Output of a DFT surrogate for known or invented materials (not calculations):

amorphous B65Te35 oxide by ML-DFT-r2SCAN (remark: a learned potential made the glass) -> static dielectric constant 9
HfSeTe in bilayer form by ML-r2SCAN+rVV10 (remark: this method failed a lab check) -> work of separation 0.29 J/m²
Br6Li3Sc(10-1) (C2, No. 5) by an ML model of the study of adsorption in HSE06+D4 (starting from r2SCAN+rVV10's structures) -> adsorption energy of CO by HSE06+D4 -0.4 eV
amorphous 66TiO2–30.9ZrO2–3.1La2O3 (mol%) by ML-r2SCAN+rVV10 (remark: a learned potential made the glass) -> Young's modulus 125 GPa
Al2PdSr(010) (Cmcm, No. 63) by ML-DFT-r2SCAN -> work function 2.1 eV
amorphous 54.2SiO2–41.7GeO2–4.2Bi2O3 (mol%) by ML-r2SCAN with HSE06's shift (remark: a learned potential made the glass; this method failed a lab check) -> predicted Tauc gap 5.4 eV
BiS2Zr2(0001) (R-3m, No. 166) by ML-RPBE -> adsorption energy of H by RPBE 0.5 eV
Cu2SeSi2Te8V2 (Cc, No. 9), carriers: holes by ML-HSE06 with spin-orbit coupling where it matters, averaged at 300 K, over all directions -> mean hole mass in HSE06 0.9 mₑ
PbFCl-type LaSF (001)/TiO2 (112) [I41/amd] stack by ML-r2SCAN+rVV10 with HSE06 band edges -> valence offset (film less substrate) 1.4 eV
amorphous In60Al33S7 oxide by ML-r2SCAN+rVV10 (remark: a learned potential made the glass) -> Young's modulus 111 GPa
amorphous 62TiO2–26SiO2–12ZrO2 (mol%) by ML-r2SCAN with HSE06's shift (remark: a learned potential made the glass; this method failed a lab check) -> predicted Tauc gap 4.2 eV
LuB2 deposited on SiGe (110) by ML-r2SCAN with HSE06 band edges (remark: this method failed a lab check) -> electron barrier 0.7 eV
amorphous Ti51Si49 oxynitride with 21% N by an ML model of a learned potential -> density 3.3 g/cm³
Ca2Ge3Li(010) (Pnnm, No. 58) by an ML model of the study of adsorption in HSE06+D4 (starting from r2SCAN's structures) -> adsorption energy of S by HSE06+D4 -1.9 eV
a-As32Te20Si48 by ML-r2SCAN+rVV10 (remark: a learned potential made the glass) -> formation energy 0.1 eV/atom
GdPd2Si2 (I4/mmm, No. 139) by ML-DFT-r2SCAN -> bulk modulus 140 GPa
a-Nd0.7Al0.3O1.5 deposited on Si by ML-r2SCAN with hybrid band edges (remark: a learned potential made the glass; this method failed a lab check; 4f levels left out) -> electron barrier 1.9 eV
amorphous 72Sc2O3–17Y2O3–11Al2O3 (mol%) by ML-DFT-r2SCAN (remark: a learned potential made the glass) -> static dielectric constant 19
Co2N3V (Cmc21, No. 36), Mo_{V} center by ML-DFT-HSE06 (remark: further charges may be stable) -> transition level above valence band (+1/0) 1.5 eV
a-GaScO3 deposited on Ge by ML-r2SCAN with hybrid band edges (remark: a learned potential made the glass; this method failed a lab check) -> electron barrier 1.7 eV
Ni5SbTi (P4/mmm, No. 123), V_{Ni} (q = 0) center, Ni-rich by ML-r2SCAN+rVV10 -> formation energy 0.9 eV
AlBaO4Tb (Pbcn, No. 60) by ML-r2SCAN, quasi-harmonic to first order -> mean linear thermal expansion at 300 K by r2SCAN 9 10⁻⁶/K
CoF6Re (R-3, No. 148) by ML-DFT-HSE06 -> electronic permittivity 2.5
Ge26NiS27 (P43212) by ML-r2SCANh -> predicted band gap 1.4 eV